Surrogate-model predictions

Compound	Space group	System	Method	Remark	Result
monoclinic ZrO2	P21/c	La on Zr's site next to W on Zr's site	ML-HSE06	shallow levels aren't counted	E(0/-1) − E_VBM 3.74 eV
β-Ga2O3	C2/m	nearest-neighbor pair of a Ti_Ga substitution and arsenic on the gallium site	estimated HSE06	-	binding energy when E_F lies at the host's own trapped hole's level -0.59 eV